Surrogate-model predictions

P63/mmc Be(10-11) on Cmc21 Zn2PN3(100)
functional: estimated r2SCAN+rVV10
remark: this method failed a lab check: work of separation
W_sep: 1.72 J m⁻²

rubidium calcium fluoride (100) (Pm3̄m) grown on Cu₂CdSiTe₄ (001) (I4̄2m)
functional: estimated r2SCAN+rVV10
W_sep: 0.33 J m⁻²

indium (101) in contact with diamond-structured carbon (001)
functional: estimated r2SCAN+rVV10
remark: this method failed its lab check
W_sep: 1.62 J m⁻²

strontium manganite (110) (Pm3̄m) grown on gallium(III) selenide (010) (Cc)
functional: estimated r2SCAN+rVV10
W_sep: 1 J m⁻²

Fm-3m TiN(100) on P63/mmc MnTe(0001)
functional: estimated r2SCAN+rVV10
remark: this method failed a lab check: work of separation
W_sep: 0.68 J m⁻²

cobalt distannide (110) (I4/mcm) grown on alumina (100) (C2/m)
functional: estimated r2SCAN+rVV10
remark: this method failed a lab check: work of separation
W_sep: 0.43 J m⁻²

RbSmO₂ (0001) (R3̄m) grown on AgYTe₂ (100) (P4̄2₁m)
functional: estimated r2SCAN+rVV10
W_sep: 0.3 J m⁻²

Fm-3m Ag(100) on F-43m InP(100)
functional: estimated r2SCAN+rVV10
remark: this method failed a lab check: work of separation
W_sep: 1.75 J m⁻²

P42/mnm CrO2(110) on Pm-3m TiIr3(100)
functional: estimated r2SCAN+rVV10
W_sep: 3.09 J m⁻²

nickel monoaluminide (110) in contact with W-ended tungsten carbide (0001)
functional: estimated r2SCAN+rVV10
remark: this method has passed no lab check, and failed one on pairs that react
W_sep: 4.41 J m⁻²

thallium (0001) in contact with yttrium monosilicide (111)
functional: estimated r2SCAN+rVV10
remark: this method has passed no lab check, and failed one on pairs that react
W_sep: 1.12 J m⁻²

lanthanum phosphide (100) (Fm3̄m) grown on magnesium antimonide (101̄1) (P3̄m1)
functional: estimated r2SCAN+rVV10
W_sep: 0.97 J m⁻²

Ru₅Si₃ (110) (Pbam) grown on CaMg₂Sb₂ (0001) (P3̄m1)
functional: estimated r2SCAN+rVV10
remark: this method failed a lab check: work of separation
W_sep: 2.37 J m⁻²

TiGa₃ (001) (I4/mmm) grown on yttrium platinum antimonide (110) (F4̄3m)
functional: estimated r2SCAN+rVV10
remark: this method failed a lab check: work of separation
W_sep: 2.15 J m⁻²

Pd₂₀Te₇ (011̄2) (R3̄) grown on diplatinum silicide (100) (I4/mmm)
functional: estimated r2SCAN+rVV10
W_sep: 2.58 J m⁻²

tetrapalladium sulfide (001) (P4̄2₁c) grown on diplatinum silicide (100) (I4/mmm)
functional: estimated r2SCAN+rVV10
W_sep: 3.42 J m⁻²

diplatinum silicide (100) (I4/mmm) grown on copper gallium oxide (011̄2) (R3̄m)
functional: estimated r2SCAN+rVV10
remark: this method failed a lab check: work of separation
W_sep: 1.2 J m⁻²

hafnium dodecaboride (110) (Fm3̄m) grown on TmAu (110) (Pm3̄m)
functional: estimated r2SCAN+rVV10
W_sep: 3.64 J m⁻²

terbium nitride (100) (Fm3̄m) grown on copper(I) bromide (100) (F4̄3m)
functional: estimated r2SCAN+rVV10
W_sep: 1.01 J m⁻²

rhodium silicide (111) (P2₁3) grown on potassium oxide (111) (Fm3̄m)
functional: estimated r2SCAN+rVV10
remark: this method failed a lab check: work of separation
W_sep: 0.74 J m⁻²

copper germanide (100) (Pmmn) grown on silicon ditelluride (0001) (P3̄m1)
functional: estimated r2SCAN+rVV10
W_sep: 0.86 J m⁻²

lanthanum antimonide (100) (Fm3̄m) grown on lanthanum borate (101) (Pnma)
functional: estimated r2SCAN+rVV10
remark: this method failed a lab check: work of separation
W_sep: 0.63 J m⁻²

PtIn₂ (110) (Fm3̄m) grown on calcium fluoride (110) (Fm3̄m)
functional: estimated r2SCAN+rVV10
remark: this method failed a lab check: work of separation
W_sep: 0.42 J m⁻²

PdHg (110) (P4/mmm) grown on silica (101̄0) (P3₂21)
functional: estimated r2SCAN+rVV10
remark: this method failed a lab check: work of separation
W_sep: 1.53 J m⁻²

Pm-3m FeNi3(110) on Pm-3m YbIn(110)
functional: estimated r2SCAN+rVV10
W_sep: 2.63 J m⁻²

germanium (100) (Fd3̄m) grown on thallium antimony telluride (101̄4) (R3̄m)
functional: estimated r2SCAN+rVV10
W_sep: 0.92 J m⁻²

antimony (0001) in contact with lanthanum aluminate (112̄0)
functional: estimated r2SCAN+rVV10
remark: this method failed a lab check: a work of adhesion's change between two substrates
W_sep: 0.38 J m⁻²

Pm-3m HoRh(111) on I4/mmm MoSi2(101)
functional: estimated r2SCAN+rVV10
W_sep: 3.94 J m⁻²

germanium telluride (112̄0) (R3m) grown on xenon (100) (Fm3̄m)
functional: estimated r2SCAN+rVV10
W_sep: 0.18 J m⁻²

aluminum antimonide (100) (F4̄3m) grown on Ca₄As₂O (001) (I4/mmm)
functional: estimated r2SCAN+rVV10
W_sep: 0.99 J m⁻²

Zr₉S₂ (001) (I4₁/amd) grown on TaNi₂ (001) (I4/mmm)
functional: estimated r2SCAN+rVV10
W_sep: 4.42 J m⁻²

TiIr₃ (100) (Pm3̄m) grown on zinc gallate (100) (Fd3̄m)
functional: estimated r2SCAN+rVV10
remark: this method failed a lab check: work of separation
W_sep: 2.81 J m⁻²